Sc2InN3 in Amm2, neutral V_N defect, N-rich | ML-DFT-r2SCAN | formation enthalpy 1.25 eV